Neural-network predictions for possibly hypothetical materials (not simulated directly).

With ML-r²SCAN, we obtain for a-Co62Al30W8 (remark: a learned potential made the glass) a mean coordination number ⟨r⟩ of 12.6.
With ML-r²SCAN, we obtain for amorphous Cu60N25Zr15 (remark: a learned potential made the glass) a mean coordination number ⟨r⟩ of 9.7.
With ML-r²SCAN, we obtain for amorphous Fe60Ni18P22 (remark: a learned potential made the glass) a mean coordination number ⟨r⟩ of 12.1.
Calculations on melt-quenched amorphous C57H14Si29 (2.137 g/cm3) with ML-r²SCAN+rVV10 (remark: a learned potential made the glass; the potential biases the coordination) yield a mean coordination number ⟨r⟩ of 3.6.
Calculations on amorphous Hf51Fe32Zr12Ta5 with ML-r²SCAN (remark: a learned potential made the glass) yield a mean coordination number ⟨r⟩ of 12.3.
With ML-r²SCAN+rVV10, we obtain for melt-quenched amorphous Ca55H25Hf20 (2.368 g/cm3) (remark: a learned potential made the glass; the potential biases the coordination) a mean coordination number ⟨r⟩ of 8.3.
Calculations on amorphous Fe55Co12Si18B15 with ML-r²SCAN (remark: a learned potential made the glass) yield a mean coordination number ⟨r⟩ of 12.0.
With ML-r²SCAN, we obtain for melt-quenched amorphous B33Y32Ge22Si13 (remark: a learned potential made the glass) a mean coordination number ⟨r⟩ of 8.9.